These calculated values have been blurred a little, so none is exact

{"formula": "alpha-Ge", "case": "single Ge vacancy with Ga at a site normally held by Ge as its nearest neighbour", "xc": "approximate HSE06", "(0/-1) level measured from the valence band maximum [eV]": 0.08}
{"formula": "monoclinic HfO2", "case": "N_O-N_O complex", "xc": "approximate HSE06", "location of ε(+1/-2) above the valence band edge [eV]": 3.14}
{"formula": "diamond cubic Si", "sg": "Fd-3m", "case": "Au in place of one Si atom paired with Sb in place of one Si atom", "xc": "approximate HSE06", "0/-1 level relative to the VBM [eV]": 0.55}
{"formula": "wurtzite ZnO", "case": "F_O-Sn_Zn pair", "xc": "approximate HSE06", "ε(+3/+1) above the valence band maximum [eV]": 1.32}
{"formula": "hexagonal La2O3", "case": "O_i defect adjacent to the Y_La substitutional defect", "xc": "approximate HSE06", "+2/0 charge-state transition energy above the VBM [eV]": 1.2}
{"formula": "4H-SiC", "sg": "P63mc", "case": "Ga on Si's site next to Ge on Si's site", "xc": "approximate HSE06", "transition level above valence band (0/-1) [eV]": 0.35}
{"formula": "sapphire (Al2O3)", "case": "Zn-on-Al substitution paired with C at a site normally held by Al at nearest-neighbour distance", "xc": "approximate HSE06", "0/-1 charge-state transition energy above the VBM [eV]": 5.43}
{"formula": "cubic BN", "case": "single C atom replacing B and the C_B substitutional defect side by side", "xc": "approximate HSE06", "remark": "some electrons of C_B–C_B(-4) may be the host's own; C_B–C_B(-4) may not be converged", "(0/-4) level measured from the valence band maximum [eV]": 5.8}
{"formula": "sphalerite-type CdTe", "case": "missing Te atom beside Ga replacing a Cd atom", "xc": "approximate HSE06", "+3/+1 level, VBM-referenced [eV]": 0.49}
{"formula": "monoclinic ZrO2", "case": "Ti occupying one Zr site paired with Si at a site normally held by Zr at nearest-neighbour distance", "xc": "approximate HSE06", "remark": "the host may rearrange around Si_Zr–Ti_Zr(+2)", "transition level for +2/+1 relative to the VBM [eV]": -0.3}
{"formula": "bixbyite In2O3", "sg": "Ia-3", "case": "Mg-on-In substitution as a nearest neighbour of Ti occupying one In site", "xc": "approximate HSE06", "transition level for +1/0 relative to the VBM [eV]": 0.36}
{"formula": "bulk 2H-MoS2", "case": "Mo vacancy", "xc": "approximate HSE06", "remark": "v_Mo(-3) may not be converged", "-2/-3 ionization level above the VBM [eV]": 1.21}
{"formula": "crystalline InGaZnO4, with Ga and Zn ordered in rows", "case": "Al on Ga's site next to Zn on Ga's site", "xc": "approximate HSE06", "ε(0/-1) referenced to the valence band edge [eV]": 1.1}
{"formula": "Si2N2O", "sg": "Cmc21", "case": "single B atom replacing Si directly beside substitutional P on the Si site", "xc": "approximate HSE06", "+1/0 level, VBM-referenced [eV]": 0.05}